formula & functional & remark & work of separation W$_{sep}$ [J m-2] \\
\hline
CoF$_{2}$(101)/GeS(100) interface & ML-r2SCAN+rVV10 & this method failed a lab check & 0.42 \\
CaBr$_{2}$(010)/TiTc(110) interface & ML-r2SCAN+rVV10 & this method failed a lab check & 1.03 \\
R-3m Ge4As2Te7(0001) on P3221 SiO2(01-11) & ML-r2SCAN+rVV10 & this method failed a lab check & 0.37 \\
Fm-3m TiN(100) on P-421m SrS3(101) & ML-r2SCAN+rVV10 & this method failed a lab check & 0.92 \\
PtS(101)/SrAu$_{2}$O$_{4}$(112) interface & ML-r2SCAN+rVV10 & this method failed a lab check & 1.90 \\
Im-3m Li(110) on Pa-3 PtAs2(100) & ML-r2SCAN+rVV10 & this method failed a lab check & 2.30 \\
DyNiSb(110)/orthorhombic CsPbBr$_{3}$(010) interface & ML-r2SCAN+rVV10 & this method failed a lab check & 1.10 \\
ZnGeP$_{2}$(110)/ZnP$_{2}$(001) interface & ML-r2SCAN+rVV10 & this method failed a lab check & 0.80 \\
TiSi(110)/TaSi$_{2}$(10$\bar{1}$0) interface & ML-r2SCAN+rVV10 & this method failed a lab check & 3.37 \\
TaB$_{2}$(10$\bar{1}$1)/NbB(111) interface & ML-r2SCAN+rVV10 & this method failed a lab check & 4.30 \\
P4/mmm TiAl(110) on Fd-3m C(100), fit 3 & ML-r2SCAN+rVV10 & this method failed a lab check & 4.59 \\
PdGe(101)/Ca$_{3}$AsN(110) interface & ML-r2SCAN+rVV10 & this method failed a lab check & 1.51 \\